Estimated by a model fitted to DFT

- R-3m PtCoO2(0001) on Pm-3n Nb3Pt(110): estimated r²SCAN+rVV10 work of separation 6.61 J/m²
- P6/mmm ZrB2(10-11) on Fd-3m YPt2(110): estimated r²SCAN+rVV10 work of separation 3.28 J/m²
- P4/nmm CaHCl(001)/Fm-3m HfO2(110) interface: estimated r²SCAN+rVV10 work of separation 0.37 J/m²
- Fm-3m Rb2O(111)/P-4m2 InGaAs2(100) [zincblende (110)] interface: estimated r²SCAN+rVV10 work of separation 0.39 J/m²
- Fd-3m HfMo2(110)/R-3m SnSb2Te4(0001) interface: estimated r²SCAN+rVV10 (remark: this method failed a lab check: work of separation) work of separation 2.73 J/m²
- Pnnm CuSe2(101)/P6_3/mmc Ti2GaN(10-11) interface: estimated r²SCAN+rVV10 work of separation 2.83 J/m²
- P6/mmm NdGa2(10-11) on P63mc ZnO(11-20): estimated r²SCAN+rVV10 (remark: this method failed a lab check: work of separation) work of separation 1.85 J/m²
- P6_3/mmc Zn(0001)/I4/mmm La2O2Te(101) interface: estimated r²SCAN+rVV10 (remark: this method failed a lab check: work of separation) work of separation 0.69 J/m²